Estimates for ideal, clean interfaces

crystal & functional & remark & W_sep [J/m2] \\
\hline
Ag2BaGeS4 (110) (I-42m) with a WSi2 (101) (I4/mmm) overlayer & surrogate r2SCAN+rVV10 & this method failed a lab check: work of separation & 1.23 \\
Mo3B2 (201) (P4/mbm) with a LaZn (110) (Pm-3m) overlayer & surrogate r2SCAN+rVV10 & - & 3.04 \\
Cu3Sn (100) (Pmmn) with a Ti2InN (0001) (P6_3/mmc) overlayer & surrogate r2SCAN+rVV10 & - & 3.68 \\
Zr5Te4 (100) (I4/m) with an Al (110) (Fm-3m) overlayer & surrogate r2SCAN+rVV10 & - & 0.74 \\
MnO2 (100) (P4_2/mnm) with a GeTe (111) (Fm-3m) overlayer & surrogate r2SCAN+rVV10 & - & 0.94 \\
GeTe (11-20) (R3m) with a La3TaO7 (001) (Cmcm) overlayer & surrogate r2SCAN+rVV10 & - & 0.76 \\
Ti (10-10) (P6_3/mmc) with a VTc (110) (Pm-3m) overlayer & surrogate r2SCAN+rVV10 & - & 4.88 \\
Bi2Ir2O7 (100) (Fd-3m) with a V3Sn (100) (Pm-3n) overlayer & surrogate r2SCAN+rVV10 & - & 4.67 \\
InP (100) (F-43m) with a LaYO3 (001) (Pnma) overlayer & surrogate r2SCAN+rVV10 & - & 1.1 \\
Ni3N (0001) (P6_322) with a Hf5Ge3 (0001) (P6_3/mcm) overlayer & surrogate r2SCAN+rVV10 & - & 4.59 \\
VNi3 (101) (I4/mmm) with a TiAl (110) (P4/mmm) overlayer & surrogate r2SCAN+rVV10 & - & 4.58 \\
MgV2O6 (10-1) (C2/m) with a Mg (0001) (P6_3/mmc) overlayer & surrogate r2SCAN+rVV10 & this method failed a lab check: work of separation & 1.94 \\
CdBr2 (0001) (P6_3mc) [4H polytype] with a MgI2 (0001) (P-3m1) overlayer & surrogate r2SCAN+rVV10 & - & 0.22 \\
Cu2ZnSiTe4 (110) (I-42m) with a Fe (110) (Im-3m) overlayer & surrogate r2SCAN+rVV10 & this method failed a lab check: work of separation & 1.21 \\
KTaO3 (110) (Pm-3m) with a BaHfN2 (001) (P4/nmm) overlayer & surrogate r2SCAN+rVV10 & - & 0.79 \\
HfRu (110) (Pm-3m) with a TiAl3 (101) (I4/mmm) overlayer & surrogate r2SCAN+rVV10 & - & 3.84 \\
Nb3Au (111) (Pm-3n) with a Sm (0001) (P6_3/mmc) overlayer & surrogate r2SCAN+rVV10 & - & 3.23 \\
MnAl (001) (P4/mmm) with a TiSi2 (010) (Cmcm) overlayer & surrogate r2SCAN+rVV10 & - & 3.69 \\
Pb (111) in contact with C49-structured TiSi2 (111) & surrogate r2SCAN+rVV10 & this method has passed no lab check, and failed one on pairs that react & 1.14 \\
P63/mmc GaS(0001) on P42/mnm MgF2(110) & surrogate r2SCAN+rVV10 & - & 0.25 \\
B6As (10-11) (R-3m) with a HoTl (110) (Pm-3m) overlayer & surrogate r2SCAN+rVV10 & this method failed a lab check: work of separation & 2.8 \\
Mo3Ga (111) (Pm-3n) with a Pb (100) (Fm-3m) overlayer & surrogate r2SCAN+rVV10 & - & 2.49 \\
F-43m CdS(100) on Fd-3m Ge(110) & surrogate r2SCAN+rVV10 & - & 1.49 \\
MgF2 (100) (P4_2/mnm) with a CaNb2O6 (010) (Pbcn) overlayer & surrogate r2SCAN+rVV10 & - & 0.88 \\
P-3m1 CaZn2As2(0001) on Cmcm CaSO4(001) & surrogate r2SCAN+rVV10 & - & 0.36 \\
HfC (100) (Fm-3m) with a TiSi2 (010) (Fddd) overlayer & surrogate r2SCAN+rVV10 & - & 2.21 \\
Pm-3m TmMg(110) on Fd-3m HfMo2(111) & surrogate r2SCAN+rVV10 & - & 3.52 \\
CdZnTe2 (100) (P-4m2) [zincblende (110)] with a Bi2SiO5 (110) (Cmc2_1) overlayer & surrogate r2SCAN+rVV10 & - & 0.36 \\
NaHoS2 (10-14) (R-3m) with a Zr3Te (100) (I-4) overlayer & surrogate r2SCAN+rVV10 & this method failed a lab check: work of separation & 1.25 \\
CaMg2Sb2 (0001) (P-3m1) with a SnS2 (0001) (P-3m1) overlayer & surrogate r2SCAN+rVV10 & - & 0.45 \\
SiTe2 (10-10) (P-3m1) with a NbAs (001) (I4_1md) overlayer & surrogate r2SCAN+rVV10 & - & 3.05 \\
Pm-3m HoTl(110) on P6/mmm YSi2(10-11) & surrogate r2SCAN+rVV10 & - & 1.8 \\